Surrogate-model predictions

Formula & Functional & Remark & Work of separation [J m⁻²] \\
\hline
LiCoO2(0001) (R-3m) on top of LaGaO3(110) (Pnma) & ML-r2SCAN+rVV10 & - & 1.65 \\
V(100) (Im-3m) on top of Na4OI2(001) (I4/mmm) & ML-r2SCAN+rVV10 & this method failed a lab check: work of separation & 0.38 \\
Pnma Co2Si(001) on Pm-3m YAg(100) & ML-r2SCAN+rVV10 & - & 4.03 \\
P42/mnm GeO2(110) on C2/m Lu2Si2O7(110) & ML-r2SCAN+rVV10 & - & 0.94 \\
P63/mmc Co(10-11) on P-3m1 Sc2C(0001) & ML-r2SCAN+rVV10 & - & 3.53 \\
CrB4(001) (Pnnm) on top of TiO2(101) (I4_1/amd) & ML-r2SCAN+rVV10 & this method failed a lab check: work of separation & 1.53 \\
V3Sn(111) (Pm-3n) on top of Sn(110) (I4_1/amd) & ML-r2SCAN+rVV10 & - & 2.78 \\
Pm-3m HoTl(111) on P63/mmc Pm(0001) & ML-r2SCAN+rVV10 & - & 2 \\